Estimates, from a fitted model

# ML-estimated incompressibility [GPa]; ML-estimated thermal conductivity [W/m·K]; ML-estimated linear thermal expansivity [10⁻⁶/K]; ML-estimated Knoop hardness [HV]
Dy2O5PdSr is 150 2.17 10 846
ZrV1.6Pd0.4 is 140 12.5 7.8 624
GdFNi4 is 140 18.2 12 474
CrGeO4 is 210 7.7 6.5 1566
Nd0.33Fe0.67PO4 (space group C2221, #20) is 90 3.73 7.1 872
RuCoIrNaO6 (space group P21, #4) is 150 4.44 10 911
Au5Mn6 is 110 36.4 16 258
WTiS4 is 56 7.7 11 348
bismuth monosulfide is 40 0.94 16 104
In0.539Nb2.9Te4V0.1 is 73 1.44 12 339
Nb2YbSe5 is 69 1.55 12 342
Er2O7Zr2 is 170 1.89 9 1307
Co0.03Fe2.81O4 is 210 9.7 10 813
Pt3PrP is 150 10.6 10 507
NaVP2O6 is 69 3.94 14 798
Ni4Ta2O9 (space group P-3c1, #165) is 190 4.91 9 943
TiB3O6 is 140 8.8 8 1471
RbScTe2 is 31 1.50 19 149
TlSi3 is 68 15.0 11 361
GePd5 is 170 24.6 13 387
P5Zn8 is 72 4.23 13 417
Pr3V4Si4 is 100 4.58 10 724
Pt2FeF6 is 74 3.98 11 365
Au0.03Pd0.97Te2 is 64 19.0 14 169
Pt3EuO4 is 210 6.1 7.6 764
Sn2BN2F is 37 3.52 15 387
CaLa2.97Tb0.03Sb8 is 51 6.6 15 295
Ca0.9Cd0.1Se is 52 3.19 15 217
Y0.9Er0.1C0.99 is 110 4.99 9 835
NiCoTi is 180 12.8 11 885
FeAs2Se4 is 29 2.25 15 152
Pt0.776Ca0.194Te2 is 66 1.59 13 236